Estimates only: a machine-learned model predicted what each named method would give, and no value below is a calculation or measurement. Some random noise has been added.

If surrogate r2SCAN is used for the Ir(111)/La2O3(0001) (A-type sesquioxide structure) junction incorporating an amount of S equivalent to 3/4 ML (remark: not checked against measurements), the resulting relaxed interfacial work of separation is 0.41 J/m².
Turning to Pt occupying one Ga site paired with the Ca_Ga substitutional defect at nearest-neighbour distance in β-Ga2O3 (remark: all defects neutral), the surrogate HSE06 defect-pair binding energy amounts to about 0.5 eV.
Entry for N-ended ε-Fe2N-type Ta2N(11-21) coated with Mo(110), with 4.9 Cl atoms per square nanometre at the boundary (remark: not checked against measurements): surrogate r2SCAN relaxed separation work (lower of the values for leaving the impurity on the film or on the substrate) = about 0.1 J/m2.
According to surrogate HSE06, the binding energy of the added interstitial for the defect in Ge (Fd-3m) made by adding an interstitial Ni atom to a vacant site bordered by two Se in substitutional positions (remark: all defects neutral) equals 2.64 eV.
